Estimated by a model fitted to DFT

## Ir (111)/TaSi2 (10−11) (C40 structure) stack
ML-estimated r2SCAN+rVV10 results
remark: this method has passed no lab check, and failed one on pairs that react
ideal work of separation (W_sep): 4.6 J/m2

## YNi2 (100)/cubic NbN (100) interface
ML-estimated r2SCAN+rVV10 results
separation work: 2.5 J/m2

## MoN (10-10)/NbAs (001) interface
ML-estimated r2SCAN+rVV10 results
separation work: 4.6 J/m2

## P63mc Ru7B3(11-20) on R-3m RbHoSe2(10-14)
ML-estimated r2SCAN+rVV10 results
remark: this method failed a lab check: work of separation
separation work: 1.5 J/m2

## TiAl (110)/ZnAl2Se4 (001) interface
ML-estimated r2SCAN+rVV10 results
remark: this method failed a lab check: work of separation
separation work: 1.6 J/m2

## Nb3Si2 (111)/TbMg (100) interface
ML-estimated r2SCAN+rVV10 results
separation work: 2.9 J/m2

## Au (100)/MoN (11-20) interface
ML-estimated r2SCAN+rVV10 results
separation work: 2.7 J/m2

## Zr (0001)/NbPd3 (112) interface
ML-estimated r2SCAN+rVV10 results
separation work: 4.2 J/m2

## SrHg (111)/VN (100) interface
ML-estimated r2SCAN+rVV10 results
separation work: 1.1 J/m2

## NbSb2 (10-1)/Hf3Ge2 (100) interface
ML-estimated r2SCAN+rVV10 results
separation work: 2.1 J/m2

## PrMg (100)/Ca3WO6 (10-1) interface
ML-estimated r2SCAN+rVV10 results
remark: this method failed a lab check: work of separation
separation work: 1.8 J/m2

## Pd (111)/Ni2B (211) interface
ML-estimated r2SCAN+rVV10 results
separation work: 4.3 J/m2

## Pm-3m TbMg(100) on R-3c Zr3O(10-11)
ML-estimated r2SCAN+rVV10 results
separation work: 2.6 J/m2

## Immm Na2PtO2(010) on Pm-3m Na3OCl(100)
ML-estimated r2SCAN+rVV10 results
separation work: 1 J/m2

## Ta2C (01-11)/LaCrO3 (100) interface
ML-estimated r2SCAN+rVV10 results
remark: this method failed a lab check: work of separation
separation work: 2.8 J/m2

## Pt2Si (101)/LiF (100) interface
ML-estimated r2SCAN+rVV10 results
remark: this method failed a lab check: work of separation
separation work: 0.3 J/m2

## Nb3S4 (10-10)/RuO2 (110) interface
ML-estimated r2SCAN+rVV10 results
separation work: 2.3 J/m2

## SrS (100)/PbF4 (001) interface
ML-estimated r2SCAN+rVV10 results
separation work: 1 J/m2

## Ca (001)/Zr-terminated Zr2SnC (0001) (211 MAX structure) stack
ML-estimated r2SCAN+rVV10 results
remark: this method has passed no lab check, and failed one on pairs that react
ideal work of separation (W_sep): 1.8 J/m2

## Ga2AsP (100) [zincblende (110)]/cubic ZnS (110) interface
ML-estimated r2SCAN+rVV10 results
separation work: 1.7 J/m2

## Hf (10-10)/YB2 (10-10) interface
ML-estimated r2SCAN+rVV10 results
separation work: 5.3 J/m2

## Fm-3m BaSe(100) on P42/mnm MgF2(100)
ML-estimated r2SCAN+rVV10 results
separation work: 0.5 J/m2

## P63/mmc Mg(0001) on P63/mmc Lu(10-11)
ML-estimated r2SCAN+rVV10 results
separation work: 1.9 J/m2

## P6/mmm MgB2(10-11) on Fm-3m InTe(100)
ML-estimated r2SCAN+rVV10 results
separation work: 1.2 J/m2